Surrogate-model predictions

We ran surrogate r²SCAN+rVV10 on a film of Pd₃S(001) on beryllium(10-10) and found that its work of separation is 3.27 J m-2. We ran surrogate r²SCAN+rVV10 on Pm-3n Nb3Ge(100) on Cmcm TiSi2(010) and found that its work of separation is 4.01 J m-2.